Estimated by a model fitted to DFT

When I-4 Cu2ZnSnSe4(001) on I-42d ZnSnP2(100) is calculated with ML-estimated r²SCAN+rVV10, the work per unit area to separate the interface into two free surfaces is 0.65 J m⁻².

When C2/m Ni3Sn4(100) on I4/mcm Ni2B(110) is calculated with ML-estimated r²SCAN+rVV10, the work per unit area to separate the interface into two free surfaces is 3.35 J m⁻².

When a film of cubic AgBr(100) on trirutile MgTa₂O₆(100) is calculated with ML-estimated r²SCAN+rVV10, the work per unit area to separate the interface into two free surfaces is 0.43 J m⁻².

When the Al₃Sc(111)/berlinite-structured GaPO₄(01−12) interface is calculated with ML-estimated r²SCAN+rVV10 (remark: this method failed a lab check: a work of adhesion's change between two substrates), the reversible work per unit area to separate the interface into two free surfaces is 1.47 J m⁻².